Estimated by a model fitted to DFT

{"compound": "wurtzite GaN", "system": "complex of a Sc atom occupying a Ga site and interstitial K", "method": "surrogate HSE06", "binding energy of the complex formed via Sc_Ga(0) + K_i(+1) → Sc_Ga–K_i(+1) [eV]": 0.15}